Estimates for ideal, clean interfaces

cubic V3Si(100) covered by cubic LaBi(100) / ML-r²SCAN+rVV10 / work of separation per unit area 2.44 J m-2
Cu(001) on a scheelite-structured PbWO4(101) substrate / ML-r²SCAN+rVV10 (remark: this method failed a lab check: a work of adhesion's change between two substrates) / interface separation energy 0.72 J m-2
cubic GaN(110) covered by cubic Na2Te(111) / ML-r²SCAN+rVV10 / work of separation per unit area 0.9 J m-2
Ag(001) on a β-YF3-structured YF3(001) substrate / ML-r²SCAN+rVV10 (remark: this method failed a lab check: a work of adhesion's change between two substrates) / interface separation energy 0.55 J m-2